Estimated by a model fitted to DFT

Calculations on Fe(110) on top of TiAl-terminated antiperovskite-type Ti3AlC(001) with ML-r2SCAN+rVV10 (remark: this method has passed no lab check, and failed one on pairs that react) yield an ideal work of separation (W_sep) of 3.77 J/m2.
Calculations on PdCoO2(01-15) [R-3m] on ZrRh3(111) [Pm-3m] with ML-r2SCAN+rVV10 yield a separation work of 3.08 J/m2.
With ML-r2SCAN+rVV10, we obtain for Cu(110) [Fm-3m] on MoO2(100) [P4_2/mnm] a separation work of 1.27 J/m2.
With ML-r2SCAN+rVV10, we obtain for ZnGeAs2(101) [I-42d] on BaZrO3(110) [Pm-3m] a separation work of 0.8 J/m2.
With ML-r2SCAN+rVV10, we obtain for Pt3Sn(111) on Y2Si2O7(111) (thortveitite structure) (remark: this method failed a lab check: a work of adhesion's change between two substrates) an ideal work of separation (W_sep) of 0.86 J/m2.
Calculations on BaNiF6(10-10) [R-3m] on PtS(001) [P4_2/mmc] with ML-r2SCAN+rVV10 yield a separation work of 0.65 J/m2.
Calculations on CrB(021) [Cmcm] on GeO2(10-10) [P3_121] with ML-r2SCAN+rVV10 (remark: this method failed a lab check: work of separation) yield a separation work of 3.92 J/m2.
With ML-r2SCAN+rVV10, we obtain for NdSb(100) [Fm-3m] on Rh2P(100) [Fm-3m] a separation work of 2.86 J/m2.
With ML-r2SCAN+rVV10, we obtain for PaAs2(001) [P4/nmm] on Sn(110) [I4_1/amd] a separation work of 1.13 J/m2.
Calculations on Li(110) [Im-3m] on CrB4(100) [Pnnm] with ML-r2SCAN+rVV10 yield a separation work of 3.62 J/m2.
With ML-r2SCAN+rVV10, we obtain for RuB2(001) [Pmmn] on Zr(10-11) [P6_3/mmc] a separation work of 4.87 J/m2.
With ML-r2SCAN+rVV10, we obtain for Cmcm HfTe5(010) on R-3m Sr2NI(0001) (remark: this method failed a lab check: work of separation) a separation work of 0.34 J/m2.
Calculations on Li(110) [Im-3m] on AgAlS2(101) [I-42d] with ML-r2SCAN+rVV10 (remark: this method failed a lab check: work of separation) yield a separation work of 1.49 J/m2.
Calculations on YCu5(10-10) [P6/mmm] on Nb2C(100) [Pnma] with ML-r2SCAN+rVV10 yield a separation work of 3.47 J/m2.
Calculations on Pnma Ir3Si4(100) on Pbcn FeAl3Si2(100) with ML-r2SCAN+rVV10 yield a separation work of 3 J/m2.
With ML-r2SCAN+rVV10, we obtain for Cu15Si4(110) [I-43d] on Li2S(110) [Fm-3m] (remark: this method failed a lab check: work of separation) a separation work of 1.08 J/m2.
With ML-r2SCAN+rVV10, we obtain for CoSn2(101) [I4/mcm] on BaNb4O6(100) [P4/mmm] a separation work of 1.79 J/m2.
With ML-r2SCAN+rVV10, we obtain for Pnma PtSi(101) on I4/mmm In(001) a separation work of 2.01 J/m2.
Calculations on Fm-3m Ca(111) on Pm-3m LaSn3(100) with ML-r2SCAN+rVV10 yield a separation work of 1.9 J/m2.
Calculations on V(110) [Im-3m] on Ge(100) [Fd-3m] with ML-r2SCAN+rVV10 (remark: this method failed a lab check: work of separation) yield a separation work of 2.95 J/m2.
With ML-r2SCAN+rVV10, we obtain for Ag(001) on top of GeO2(0001) (quartz type) (remark: this method failed a lab check: a work of adhesion's change between two substrates) an ideal work of separation (W_sep) of 0.48 J/m2.
Calculations on MoTe2(0001) [P6_3/mmc] on Li2Te(111) [Fm-3m] with ML-r2SCAN+rVV10 yield a separation work of 0.28 J/m2.
With ML-r2SCAN+rVV10, we obtain for TiB(101) [Pnma] on AuBr(001) [P4_2/ncm] (remark: this method failed a lab check: work of separation) a separation work of 2.62 J/m2.
With ML-r2SCAN+rVV10, we obtain for Ta(110) [Im-3m] on LaCd(100) [Pm-3m] a separation work of 2.51 J/m2.